compound; symmetry; system; method; remark; result
amorphous zirconium-tantalum-germanium-silicon alloy (67 at.% Zr, 21 at.% Ta, 7 at.% Ge and 5 at.% Si); -; -; ML-DFT-r2SCAN; "a learned potential made the glass; the modulus is about 15% above a fully relaxed glass's"; E 91 GPa
(Y,Tb)Ox-inserted amorphous SiO2/HfO2 (inserted cations: 75% Y, 25% Tb); -; -; ML-DFT-r2SCAN; "a learned potential made the glass; this method failed a lab check; the HfO2 is largely crystalline"; gate threshold voltage shift -0.40 V
triclinic Ba3Si2B6O16; P-1; one boron and one silicon atom with their lattice sites swapped, charge: 0; ML-DFT-r2SCAN; -; total energy change on exchanging the positions of two nearby atoms 0.8 eV
tetragonal Zr2Sc9Nb2Ir6Au4; I4/mmm; (105)-oriented surface; ML-DFT-r2SCAN; -; E_vac − EF 3.8 eV
trigonal CeMnAl2FeCo3; P-3m1; -; ML-DFT-r2SCAN; -; modulus of rigidity 62 GPa
Mg3ZnNi5O9; P321; -; ML-DFT-r2SCAN; -; modulus of rigidity 111 GPa
YAl0.5Sc0.5O3/K0.5Ag0.5NbO3 heterojunction grown on La0.5Bi0.5In0.5Lu0.5O3(001); -; -; an ML model of a dielectric-dependent hybrid+SOC; this method failed a lab check; valence band offset of the first layer with respect to the second layer -0.4 eV
Zn2ZrSiAs4; I-4; As vacancy; ML-DFT-HSE06; further charges may be stable; trap level Et − Ev (0/1-) 0.9 eV
MgMnPb4F12; P-3m1; (0001) surface; ML-r2SCAN+U; -; VBM depth below vacuum 5.9 eV
a-Si28.5Al4.1B1.7O65.7; -; -; ML-r2SCAN+rVV10; a learned potential made the glass; formation energy -3.0 eV atom⁻¹
bilayer YF3; -; -; ML-r2SCAN+rVV10; this method failed a lab check; work of separation 0.38 J m-2
Hg0.25Cd0.6875Mg0.0625Se0.4375Te0.5625/GaAsSb (56.25% Sb) heterojunction grown on GaSb(001); -; -; ML-HSE06+SOC; this method failed a lab check; conduction band offset of the second layer with respect to the first layer 0.1 eV
a-Ta15.5La12.9Nb3.9O67.7; -; -; ML-DFT-r2SCAN; a learned potential made the glass; static dielectric constant 21
NbGa3(001) (I4/mmm) on top of BaAgSb(0001) (P63/mmc); -; -; ML-r2SCAN+rVV10; this method failed a lab check; work of separation 0.8 J m-2
rhombohedral Na4CaSb2; R-3m; -; ML-HSE06+D3; -; estimated Eg 1.3 eV
cubic KCrTeSe; F-43m; (100)-oriented surface, from the bulk band edges; ML-r2SCAN+rVV10; -; VBM depth below vacuum 4.1 eV